Crystal & Symmetry & Case & Method & Remark & Ionization potential [eV] \\
\hline
orthorhombic SrNd2NiO5 & Immm & (100) surface, from the bulk band edges & ML-r2SCAN+U & 4f levels left out & 3.92 \\